These calculated values have been blurred a little, so none is exact

Crystal & Space group & System & Theory & Remark & Result \\
\hline
zinc-blende cadmium(II) telluride & F$\bar{4}$3m & Ge interstitial migration, +2 charge state & approximate r²SCAN & - & migration barrier (in all three dimensions) 0.97 eV \\
wurtzite gallium mononitride & P6$_3$mc & K interstitial migration, +1 charge state & approximate r²SCAN & - & migration barrier (within the (0 0 1) plane) 0.54 eV \\
YOF & R-3m & Ti migration by the interstitial mechanism, rhombohedral, charge +4 & approximate HSE & r2SCAN's barrier changed by +0.55 eV from the smaller supercell to the larger, so it may not be converged in the cell's size; In r2SCAN a form with the displaced host atom further from the guest, or the host further rearranged, lies up to 0.8 eV below the lowest compact form; In r2SCAN the search met a form with two or more host atoms on other elements' sites, 3.5 eV under the path's top; The r2SCAN search in 96 sites also met a path whose top is at only about 2.0 eV & migration barrier (within the (0 0 1) plane) 2.26 eV \\
hexagonal boron nitride & P6$_3$/mmc & diffusion of the C$_{N}$-V$_{N}$ complex, neutral & approximate HSE & - & migration barrier (in all three dimensions) 5.89 eV \\
rhombohedral lanthanum aluminium oxide & R$\bar{3}$c & Ge interstitial migration, neutral & approximate HSE & r2SCAN's barrier changed by -0.39 eV from the smaller supercell to the larger, so it may not be converged in the cell's size & migration barrier (in all three dimensions) 1.5 eV \\